ML-r²SCAN+rVV10 predicts that LaNbSnBi (space group Pmmm) has a Q_LSP (−ε′/ε″) at 633 nm of 0.05.
ML-r2SCAN gives InZn3Ir4 (space group I4/mmm) a Q_LSP (−ε′/ε″) at 633 nm of 0.02.
ML-r2SCAN predicts that Zn6Th6O5 (space group R-3) has a Q_LSP (−ε′/ε″) at 633 nm of 0.17.
ML-r2SCAN gives Au3Pd2Bi3 (space group P-62m) a Q_LSP (−ε′/ε″) at 633 nm of 0.39.
ML-r2SCAN gives NiSn8P4Pd2Pt7Rh14 (space group Pc) a Q_LSP (−ε′/ε″) at 633 nm of 0.07.
ML-r2SCAN predicts that SnAg2GaZnMgTm (space group R-3m) has a Q_LSP (−ε′/ε″) at 633 nm of 0.18.
ML-r2SCAN gives Ti3Ni2Pt4Rh5 (space group P4/mmm) a Q_LSP (−ε′/ε″) at 633 nm of 0.00.
ML-r2SCAN predicts that Ni4BaSb3 (space group P4/mmm) has a Q_LSP (−ε′/ε″) at 633 nm of 0.48.